None of the values below was calculated or measured; each is a machine-learned estimate of what the named method would yield. Some random noise has been added.

For reference, the ML-estimated HSE06 binding energy (positive if they attract) (between neutral defects) for Ru_i–Ag_B in zinc-blende BAs is about 2.78 eV.
For a system consisting of LaB₆(111) (calcium hexaboride structure) coated with K(110), with 2.7e14 atoms/cm² of F at the boundary (remark: not checked against measurements), the ML-estimated r2SCAN film-substrate work of separation (including relaxation, with the impurity remaining on the surface where it is more stable) is 0.6 J m⁻².
For reference, the ML-estimated r2SCAN work of separation (relaxed, with the impurity staying on whichever surface gives the lower energy) for the Li(110)/B-terminated TiB₂(0001) (aluminium diboride structure) interface with S impurities at 2.5e14 cm⁻² (remark: not checked against measurements) is 3.68 J m⁻².
The relaxed work of separation (cost per unit area of detaching the film, with the impurity on the more favourable face) for the CuAu(101)/YB₆(111) (calcium hexaboride structure) stack with 7.8 atoms of Ti per square nanometre between the layers (remark: not checked against measurements), according to ML-estimated r2SCAN, is about 3.2 J m⁻².
